Machine-learning estimates, not calculations

Calculations on La on Si's site next to Ta on Si's site in beta-Si3N4 (P63/m) with ML-HSE06 (remark: shallow levels aren't counted) yield a transition level above valence band (-1/-2) of 4.99 eV. With ML-HSE06, we obtain for W incorporated on the Hf sublattice next to the Hf self-interstitial in o-HfO2 (Pca2_1) (remark: shallow levels aren't counted) a transition level above valence band (+2/+1) of 4.1 eV. With surrogate HSE06, we obtain for C incorporated on the O sublattice next to Ti incorporated on the La sublattice in rhombohedral LaAlO3 (remark: shallow levels aren't counted) a transition level above valence band (+5/+3) of 2.24 eV. Calculations on Ge incorporated on the Ga sublattice next to an interstitial Li atom in GaN with estimated HSE06 (remark: shallow levels aren't counted) yield a transition level above valence band (+2/0) of 3.19 eV. Calculations on Ge on Cd's site next to Hf on Cd's site in zinc-blende CdTe (F-43m) with surrogate HSE06 (remark: shallow levels aren't counted) yield a transition level above valence band (+2/0) of 1.48 eV. With ML-estimated HSE06, we obtain for a Ga vacancy next to an interstitial Fe atom in CuAu-I ordered InGaAs2 (atomically ordered alloy) (remark: shallow levels aren't counted) a transition level above valence band (0/-1) of 0.04 eV. With ML-estimated HSE06, we obtain for Se on Si's site next to interstitial Mn in 3C-SiC (F-43m) (remark: shallow levels aren't counted) a transition level above valence band (+1/0) of 2.01 eV. Calculations on N incorporated on the O sublattice next to antisite O on the Si sublattice in α-quartz SiO2 with ML-HSE06 (remark: shallow levels aren't counted) yield a transition level above valence band (+1/0) of 2.54 eV. Calculations on interstitial Cu next to interstitial H in 2H-WSe2 (P63/mmc) with ML-estimated HSE06 (remark: shallow levels aren't counted) yield a transition level above valence band (+2/+1) of 0.77 eV. With ML-predicted HSE06, we obtain for Hf incorporated on the In sublattice next to an interstitial Cu atom in bixbyite In2O3 (Ia-3) (remark: shallow levels aren't counted) a transition level above valence band (+3/+2) of 1.02 eV. Calculations on an interstitial H atom next to an interstitial K atom in beta-Ga2O3 with estimated HSE06 (remark: shallow levels aren't counted) yield a transition level above valence band (+2/0) of 4.11 eV. With surrogate HSE06, we obtain for Cd incorporated on the Al sublattice next to La incorporated on the Al sublattice in AlN (remark: shallow levels aren't counted) a transition level above valence band (+1/0) of 0.49 eV. Calculations on F on O's site next to interstitial Fe in HfSiO4 (I41/amd) with ML-predicted HSE06 (remark: shallow levels aren't counted) yield a transition level above valence band (+1/-1) of 5.29 eV. Calculations on Te incorporated on the O sublattice next to an interstitial Li atom in theta-Al2O3 with surrogate HSE06 (remark: shallow levels aren't counted) yield a transition level above valence band (+2/+1) of 1.31 eV. With estimated HSE06, we obtain for P on Si's site next to interstitial Fe in diamond cubic Si (Fd-3m) (remark: shallow levels aren't counted) a transition level above valence band (+1/0) of 1.12 eV. Calculations on B on Ti's site next to Ge on Ti's site in tetragonal SrTiO3 (I4/mcm) with ML-HSE06 (remark: shallow levels aren't counted) yield a transition level above valence band (0/-1) of 0.62 eV. Calculations on Mn on Mo's site next to N on S's site in 2H-MoS2 (P63/mmc) with ML-predicted HSE06 (remark: shallow levels aren't counted) yield a transition level above valence band (0/-1) of 0.87 eV. Calculations on Mn incorporated on the Zr sublattice next to N incorporated on the O sublattice in monoclinic HfZrO4 (Pc) (atomically ordered alloy) with ML-HSE06 (remark: shallow levels aren't counted) yield a transition level above valence band (+4/+3) of 1.27 eV. Calculations on As on Ga's site next to O on Sb's site in zinc-blende GaSb (F-43m) with ML-HSE06 (remark: shallow levels aren't counted) yield a transition level above valence band (0/-1) of 0.64 eV. With estimated HSE06, we obtain for Cl incorporated on the P sublattice next to an interstitial Co atom in GaP (remark: shallow levels aren't counted) a transition level above valence band (0/-1) of 2.16 eV. Calculations on an interstitial Cl atom next to an interstitial N atom in cubic Sc2O3 (Ia-3) with ML-predicted HSE06 (remark: shallow levels aren't counted) yield a transition level above valence band (-3/-4) of 4.82 eV. Calculations on F on O's site next to interstitial Cl in monoclinic ZrO2 (P21/c) with ML-predicted HSE06 (remark: shallow levels aren't counted) yield a transition level above valence band (0/-1) of 5.16 eV. With ML-predicted HSE06, we obtain for P on O's site next to Se on O's site in wurtzite BeO (P63mc) (remark: shallow levels aren't counted) a transition level above valence band (0/-1) of 3.84 eV. Calculations on Sb incorporated on the Zn sublattice next to Y incorporated on the Ga sublattice in monoclinic InGaZnO4 (P2/m) (atomically ordered alloy) with ML-HSE06 (remark: shallow levels aren't counted) yield a transition level above valence band (+2/+1) of 2.08 eV.